compound; symmetry; case; method; remark; result
Zr3RuO; Cmcm; -; ML-DFT-r2SCAN; -; predicted energy band gap 0.00 eV
CeMgZr3N6; R3m, #160; (0001) surface plane; ML-DFT-r2SCAN; -; surface energy per unit area 1.36 J/m²
Zr2CdB3; P-3m1; (10-13) surface; ML-DFT-PBEsol; -; electron work function 3.89 eV
Ga0.625Al0.375Sb0.75P0.25/InxAl1−xP (x = 0.875) heterojunction, pseudomorphic on In0.9375Al0.0625As(001); -; -; ML-HSE06 with spin–orbit coupling; this method failed a lab check; valence band offset of the first layer with respect to the second layer 0.62 eV